Neither calculated nor measured, every value below is a machine-learned model's estimate of what the named method would find. Some random noise has been added.

ML-predicted r2SCAN | Au(001) on rutile-type IrO2(100) with 4.7e14 Zr atoms per square centimetre where the two meet (remark: not checked against measurements) | work of separation | 0.4 J/m2
The entry for B at a site normally held by Ge with Sn at a site normally held by Si as its nearest neighbour in SiGe, ordered as zinc blende (the real alloy is random) records the ML-predicted HSE06 association energy (energy released on pairing, with all species neutral) as 0.16 eV.
Checked the ML-predicted r2SCAN dopant segregation energy for an interface between Rh2Sn (relaxed from COD 1522864) and Si(111) containing Zn on a host lattice site (remark: an idealized interface) and got -1.6 eV.
Checked the ML-predicted r2SCAN interface segregation energy for the O interstitial at the plane of contact between Zr2Rh and Ge(111) (remark: an idealized interface) and got -2.7 eV.
Result for substitutional Zr on the Cu site paired with an empty Cu lattice site at nearest-neighbour distance in cuprite Cu2O, ML-predicted HSE06 level, defect-pair binding energy (all species neutral, positive for attraction): 3.79 eV.
We consider the Cu(111)-on-bixbyite-type Y2O3(110) interface carrying C impurities at 8.8e14 cm⁻² (remark: not checked against measurements), for which the ML-predicted r2SCAN relaxed separation work is about 0.88 J/m².
In this work, the binding energy (cost of moving the two defects far apart, all species neutral) for one F atom in an interstitial position in the first coordination shell of interstitial Li in GaP (F-43m) at the ML-predicted HSE06 level is 1.6 eV.
Entry for the nearest-neighbour configuration of a single C interstitial and one Se atom in place of a host S atom in bulk 2H-MoS2 (remark: all defects neutral): ML-predicted HSE06 defect-pair binding energy = -0.6 eV.
Method: ML-predicted r2SCAN; property: segregation energy (best interface site versus semiconductor bulk, negative values favour pile-up); structure: an interstitial S atom at an interface site in the amorphous Ga2O3/Ge(001) stack (remark: an idealized interface; a learned potential made the glass); value: -2.5 eV.
ML-predicted HSE06 puts the pair binding energy (neutral charge states, negative if unbound) for In substituting for N with the Nb_N substitutional defect as its nearest neighbour in Si2N2O (Cmc21) at -0.2 eV.
For the pair binding energy (neutral charge states, negative if unbound) for the first-neighbour pair formed by substitutional Ni on the Ge site and a single Au interstitial in germanium, the ML-predicted HSE06 value is 0.99 eV.
As for the Bi-on-Si substitution at the junction of ScNi (relaxed from COD 1523178) and Si(001) (remark: an idealized interface), the dopant segregation energy with ML-predicted r2SCAN comes out at about -1.1 eV.
The association energy (energy released on pairing, with all species neutral) for C occupying one Se site paired with Te substituting for Se at nearest-neighbour distance in monolayer MoSe2, according to ML-predicted HSE06, is 0.62 eV.
Checked the ML-predicted r2SCAN+rVV10 relaxed separation energy per unit area for LaScO3(100) (orthorhombic perovskite structure) coated with W(110), with Cl at 0.92 monolayer coverage at the boundary (remark: this method failed a lab check: a work of adhesion's change between two substrates) and got 0.7 J/m².
